# Predictions of a model fitted to DFT for possibly hypothetical materials (not first-principles results)

ML-r2SCAN run on orthorhombic Sr2BAs2Cl in Pnma finished: electron band mass = 0.68 mₑ
ML-HSE06 + SOC run on Al0.375Ga0.625As0.5625Sb0.4375/InP on In0.5Al0.5As(001) (remark: this method failed a lab check) finished: VBM of Al0.375Ga0.625As0.5625Sb0.4375 relative to InP = 0.64 eV
ML-HSE06 + SOC run on Hg0.6875Cd0.3125S0.8125Se0.1875/Si0.21875Ge0.78125 heterojunction on InP(001) (remark: this method failed a lab check) finished: CBM of Si0.21875Ge0.78125 relative to Hg0.6875Cd0.3125S0.8125Se0.1875 = 0.77 eV
ML-HSEsol run on triclinic Sn4Cd3MgP8 in P1 finished: optical dielectric constant = 9.1
ML-r2SCAN run on Na2CuF4 in P21/c, (10-2) surface finished: ionization energy = 5.29 eV
ML-r2SCAN run on cubic CaLi4Na2Cl8 in Fm-3m, temperature: 300 finished: direction-averaged phonon thermal conductivity of the isotopically pure crystal at 300 K from the Boltzmann transport equation with r2SCAN = 1.20 W m⁻¹ K⁻¹
ML-r2SCAN run on cubic Ru2Mg3 in P4_132, (110) face finished: surface energy γ = 1.47 J/m2
ML-r2SCAN run on tetragonal potassium superoxide (KO2) in I4/mmm finished: high-frequency dielectric constant ε∞ (r2SCAN) = 2.48
ML-r2SCAN+rVV10 run on Ga0.78Bi0.14Si0.08O1.54 glass (remark: a learned potential made the glass) finished: Young's modulus = 91 GPa
ML-HSE06 run on orthorhombic CuMgF4 in Cmmm finished: estimated energy gap = 4.49 eV
ML-r2SCAN with HSE06 band edges run on Nb4N5 on a Si(111) substrate (remark: this method failed a lab check) finished: Schottky barrier to the conduction band = 0.51 eV
ML-r2SCAN run on Au3V in contact with HfO2 (remark: a learned potential made the glass) finished: rigid work of separation = 1.26 J/m2
ML-r2SCAN run on monoclinic NiCu2AgF8 in C2/m finished: formation enthalpy = -1.78 eV/atom
ML-r2SCAN+rVV10 run on amorphous Al57B19Si16Ti8 oxide (remark: a learned potential made the glass) finished: density ρ = 2.84 g/cm^3
ML-HSE06 run on Ca3V2O8 in R-3m, (01-12) surface, from the bulk band edges finished: ionization energy = 7.78 eV
ML-r2SCAN+rVV10 run on hexagonal Ta9Tm4Na6S21 in P-62m, neutral S vacancy defect, S-rich finished: formation energy = 4.16 eV
ML-r2SCAN+rVV10 run on TiN(001) deposited on LiGaO2(010) (remark: this method failed a lab check) finished: work of separation W_sep = 1.43 J/m2
ML-r2SCAN+rVV10 run on trigonal Ca2PtSbGaAs3 in P-3m1, (01-13) face finished: surface energy γ = 0.81 J/m2
ML-r2SCAN run on monoclinic GdSrF5 in C2/c finished: electron band mass = 39 mₑ
ML-r2SCAN+rVV10 with HSE06 band edges run on P63mc CdBr2(0001) [4H polytype] on Fd-3m Ge(110), fit 2 finished: VBM of CdBr2 relative to Ge = -3.30 eV
ML-r2SCAN run on Na5AgP2 in P63/mmc (remark: without LO-TO splitting) finished: highest Γ-point phonon frequency = 347 1/cm
ML-r2SCAN+rVV10 with HSE06 band edges run on Pd(111) deposited on tetragonal zirconia-structured HfO2(001) finished: Schottky barrier to the conduction band = 2.37 eV
ML-r2SCAN run on RhTe on CdSe(0001) finished: interface energy per unit area = 0.40 J/m2
ML-r2SCAN run on Nb3Pb on an InGaAs2(001) substrate finished: interface energy per unit area = 0.23 J/m2
ML-r2SCAN run on Mn3V in contact with SiO2 (remark: a learned potential made the glass) finished: rigid work of separation = 1.71 J/m2
ML-r2SCAN+rVV10 with HSE06 band edges run on CH10AlFN2O6P2 in Cmcm, Mg on Al's site (remark: further charges may be stable) finished: (0/-1) CTL above the VBM = 2.04 eV
ML-r2SCAN run on orthorhombic Ir2BAl in Cmcm, neutral Al vacancy defect, Al-rich finished: formation energy = 1.80 eV
ML-r2SCAN run on monoclinic Zr2Sr9Ba4O27 in C2 (remark: without LO-TO splitting) finished: highest Γ-point phonon frequency = 977 1/cm
ML-r2SCAN with hybrid band edges run on GaAs/Si0.6Pr0.4O1.8 interface (remark: a learned potential made the glass; this method failed a lab check; 4f levels left out) finished: CBO (Si0.6Pr0.4O1.8 minus GaAs) = 2.88 eV
ML-r2SCAN on a learned potential's paths run on tetragonal AlNi5P in P4/mmm, Ni diffusion via vacancies, path: the easiest finished: E_mig = 1.27 eV
ML-r2SCAN on a learned potential's paths run on rhombohedral Ni7Re3Fe2Zn21Sr7 in R-3m, Sr diffusion via vacancies, path: the easiest finished: E_mig = 0.74 eV
ML-r2SCAN and r2SCAN+rVV10 run on cubic Ca4Sb2Te in Fd-3m finished: static dielectric constant = 9.2